At the ML-r²SCAN shifted to the HSE06 gap level, Ag2TlF5 in I4mm shows a birefringence at long wavelengths of 0.042.